Output of a DFT surrogate for real and hypothetical materials (not simulated directly).

| Crystal | Symmetry | Functional | Surface energy γ [J/m^2] |
|---|---|---|---|
| (201) KCr3Ir2S8 surface | C2/m, No. 12 | ML-r2SCAN | 0.68 |
| (100) Na3I2Br surface | Cmc21, No. 36 | ML-r2SCAN+rVV10 | 0.20 |